Machine-learning estimates for known or invented materials.

Co3RhIr2 in No. 123 / ML-r²SCAN / current spin polarisation P: 0 %